LaAg₂HgAl (I4̄m2)
functional: ML-r2SCAN
formation energy from the elements: -0.3 eV/atom

ZnCuW₂O₈ (P2₁)
functional: ML-r²SCAN+U
formation energy from the elements: -1.9 eV/atom

Ho₃GaO₆ (R3̄)
functional: ML-HSE06
formation energy from the elements: -3.3 eV/atom

SrTi₂F₁₀ (C2/c)
functional: ML-r2SCAN
me*: 8 m0